Estimated by a model fitted to DFT

We ran estimated HSE06 on the Ti-on-Hf substitution adjacent to substitutional W on the Hf site in o-HfO2 (Pca21) and found that its binding energy of the neutral pair is 0.13 eV.
When the 1NN complex of F occupying one O site with Ca substituting for Sn in rutile SnO2 is calculated with ML-HSE06 (remark: shallow levels aren't counted), the thermodynamic 0/-1 level above the valence band is 0.91 eV.
We ran ML-HSE06 on Fe in interstitial configuration carrying total charge +3 in Si (diamond-cubic) and found that its migration barrier is 0.92 eV.
We ran surrogate HSE06 on Re on Mo's site next to Ta on Mo's site in molybdenite (MoS2) (P63/mmc) and found that its binding energy (positive if they attract) (Fermi level at the conduction band's bottom) is -0.06 eV.
We ran ML-HSE06 on the nearest-neighbour configuration of interstitial O and a single S atom replacing O in tetragonal SnO (remark: shallow levels aren't counted) and found that its +1/0 level, VBM-referenced is 0.17 eV.
We ran estimated HSE06 on one Ba atom in place of a host Zr atom with Mn occupying one Zr site as its nearest neighbour in monoclinic ZrO2 and found that its reaction energy gain for Ba_Zr(-2) + Mn_Zr(-2) → Ba_Zr–Mn_Zr(-4) is -0.51 eV.
When the Ag_Si-Zr_Si pair in alpha-quartz SiO2 (P3221) is calculated with ML-HSE06 (remark: shallow levels aren't counted), the thermodynamic +1/0 level above the valence band is 0.67 eV.
When a complex of Al at a Si site and Mo substituting for C in 4H-SiC (P63mc) is calculated with estimated HSE06 (remark: shallow levels aren't counted), the depth of the +1/0 level below the CBM is 1.08 eV.